Estimates for ideal, clean interfaces

surrogate r²SCAN+rVV10 gives Ir3Si4(100) [Pnma]/FeAl3Si2(100) [Pbcn] a work of separation of 3 J/m².
surrogate r²SCAN+rVV10 predicts that carbon(0001) [P63/mmc]/Pt3Ge(211) [I4/mcm] has a work of separation of 0.46 J/m².